A fitted model's guesses for materials that may not exist (not simulated directly):

Task: estimate the ML-DFT-r2SCAN result for glassy B2O3–MgO (39.9 mol% B2O3, 60.1 mol% MgO) (remark: a learned potential made the glass).
Answer: static dielectric constant 6.46

Task: estimate the ML-DFT-r2SCAN result for glassy HfO2–GeO2–Ta2O5–TiO2 (49.4 mol% HfO2, 27 mol% GeO2, 12.4 mol% Ta2O5, 11.2 mol% TiO2) (remark: a learned potential made the glass).
Answer: static dielectric constant 15.5

Task: estimate the ML-DFT-r2SCAN result for glassy Zr0.73Sr0.27O1.58N0.1 (remark: a learned potential made the glass).
Answer: static dielectric constant 20.1

Q: What does ML-DFT-r2SCAN give for glassy Nb2O5–La2O3 (76 mol% Nb2O5, 24 mol% La2O3) (remark: a learned potential made the glass)?
A: The static dielectric constant is 23.0.

Task: estimate the ML-DFT-r2SCAN result for amorphous N83Al11Li6 oxide (remark: a learned potential made the glass).
Answer: static dielectric constant 6.60

Task: estimate the ML-DFT-r2SCAN result for glassy Hf0.74Sc0.22Al0.04O0.75N0.75 (remark: a learned potential made the glass).
Answer: static dielectric constant 24.1

Q: What does ML-DFT-r2SCAN give for glassy Mg0.64P0.36O0.6N0.63 (remark: a learned potential made the glass)?
A: The static dielectric constant is 9.6.

Task: estimate the ML-DFT-r2SCAN result for glassy ZnO–GeO2–WO3–Ga2O3 (62.8 mol% ZnO, 17.8 mol% GeO2, 14.7 mol% WO3, 4.7 mol% Ga2O3) (remark: a learned potential made the glass).
Answer: static dielectric constant 12.1

Q: What does ML-DFT-r2SCAN give for amorphous Ag59Zn41 oxynitride with 65% N (remark: a learned potential made the glass)?
A: The static dielectric constant is 18.3.

Task: estimate the ML-DFT-r2SCAN result for glassy Ge60Te20Sn10S10 (remark: a learned potential made the glass).
Answer: static dielectric constant 30.5

Task: estimate the ML-DFT-r2SCAN result for glassy HfO2–Al2O3–La2O3 (85.1 mol% HfO2, 9.2 mol% Al2O3, 5.7 mol% La2O3) (remark: a learned potential made the glass).
Answer: static dielectric constant 18.3

Q: What does ML-DFT-r2SCAN give for glassy Hf0.71Al0.29O0.83N0.68 (remark: a learned potential made the glass)?
A: The static dielectric constant is 20.3.

Task: estimate the ML-DFT-r2SCAN result for glassy ZrO2–Al2O3–La2O3–Sc2O3 (54 mol% ZrO2, 25.5 mol% Al2O3, 11.7 mol% La2O3, 8.8 mol% Sc2O3) (remark: a learned potential made the glass).
Answer: static dielectric constant 18.5

Task: estimate the ML-DFT-r2SCAN result for glassy Al0.56Hf0.38Si0.06O0.74N0.65 (remark: a learned potential made the glass).
Answer: static dielectric constant 14.7

Task: estimate the ML-DFT-r2SCAN result for glassy P2O5–SiO2–TiO2 (39.9 mol% P2O5, 33.6 mol% SiO2, 26.6 mol% TiO2) (remark: a learned potential made the glass).
Answer: static dielectric constant 6.75

Task: estimate the ML-DFT-r2SCAN result for glassy Bi2O3–In2O3–TeO2 (28.7 mol% Bi2O3, 26.4 mol% In2O3, 45 mol% TeO2) (remark: a learned potential made the glass).
Answer: static dielectric constant 20.5

Q: What does ML-DFT-r2SCAN give for glassy Ag26Si62Se12 (at.%) (remark: a learned potential made the glass)?
A: The static dielectric constant is 18.6.

Q: What does ML-DFT-r2SCAN give for glassy GeO2–SnO2 (71 mol% GeO2, 29 mol% SnO2) (remark: a learned potential made the glass)?
A: The static dielectric constant is 8.3.

Q: What does ML-DFT-r2SCAN give for glassy SiO2–SrO (78 mol% SiO2, 22 mol% SrO) (remark: a learned potential made the glass)?
A: The static dielectric constant is 6.08.

Q: What does ML-DFT-r2SCAN give for glassy TiO2–La2O3–HfO2 (76.7 mol% TiO2, 11.1 mol% La2O3, 12.2 mol% HfO2) (remark: a learned potential made the glass)?
A: The static dielectric constant is 27.9.

Task: estimate the ML-DFT-r2SCAN result for glassy ZnO–SnO2–MgO (76 mol% ZnO, 18 mol% SnO2, 6 mol% MgO) (remark: a learned potential made the glass).
Answer: static dielectric constant 13.3

Q: What does ML-DFT-r2SCAN give for glassy As55S45 (at.%) (remark: a learned potential made the glass)?
A: The static dielectric constant is 10.1.

Q: What does ML-DFT-r2SCAN give for amorphous Ge65Ba30B5 oxide (remark: a learned potential made the glass)?
A: The static dielectric constant is 9.8.

Task: estimate the ML-DFT-r2SCAN result for glassy Lu0.64Si0.36O0.77N0.61 (remark: a learned potential made the glass).
Answer: static dielectric constant 14.3